Estimated by a model fitted to DFT

Calculations on a silver substitutional on gallium adjacent to an indium substitutional on gallium in zinc-blende gallium(III) phosphide in F-43m, #216 with ML-HSE06 (remark: shallow levels aren't counted) yield a transition level ε(−2/−1) measured from the VBM of 0.86 eV.
With estimated r²SCAN, we obtain for interstitial tin diffusion in yttrium aluminum garnet in Ia-3d, #230 (garnet, net charge 0) a migration barrier of 0.66 eV.
With surrogate HSE06, we obtain for antisite silicon on the nitrogen sublattice adjacent to a tin substitutional on silicon in beta-silicon nitride in P63/m, #176 (remark: shallow levels aren't counted) a transition level ε(+1/+2) measured down from the CBM of 4.25 eV.
With ML-predicted HSE06, we obtain for interstitial tungsten diffusion in germania in P42/mnm, #136 (rutile, doubly positive) a migration barrier of 1.83 eV.
With ML-HSE06, we obtain for a barium substitutional on lanthanum adjacent to a zirconium substitutional on lanthanum in rhombohedral perovskite LAO (remark: shallow levels aren't counted) a transition level ε(0/+1) measured down from the CBM of 4.98 eV.
Calculations on interstitial sulfur diffusion in silicon carbide in F-43m, #216 (3C, doubly negative) with ML-r²SCAN yield a migration barrier of 1.81 eV.
Calculations on Cu migration by the interstitial mechanism in WS2 in P63/mmc (bulk 2H, charge +2) with ML-predicted r²SCAN yield a migration barrier of 0.68 eV.
With ML-predicted HSE06, we obtain for Mn on Zr's site next to Sc on Zr's site in monoclinic ZrO2 in P21/c a binding energy (Mn(Zr) (q = -1) + Sc(Zr) (q = -1) ⇌ (Mn(Zr)–Sc(Zr)) (q = -2), positive means attraction) of -0.08 eV.
Calculations on a tin substitutional on aluminum adjacent to an interstitial carbon atom in wurtzite aluminum nitride with surrogate HSE06 yield a binding energy (Sn(Al) (q = +1) + C(i) (q = -1) ⇌ (Sn(Al)–C(i)) (q = 0), positive means attraction) of 1.13 eV.
With estimated HSE06, we obtain for a sulfur substitutional on oxygen adjacent to a silicon substitutional on zirconium in HZO in Pc, #7 (an ordered alloy) a binding energy (neutral pair from neutral constituents, positive means attraction) of 1.6 eV.
With ML-estimated HSE06, we obtain for a calcium substitutional on titanium adjacent to an interstitial fluorine atom in rutile titania in P42/mnm, #136 a binding energy (neutral pair from neutral constituents, positive means attraction) of 0.99 eV.
Calculations on Ca on Mo's site next to interstitial K in 2H-MoS2 in P63/mmc with ML-estimated HSE06 (remark: shallow levels aren't counted) yield a transition level ε(−1/0) measured from the VBM of 0.22 eV.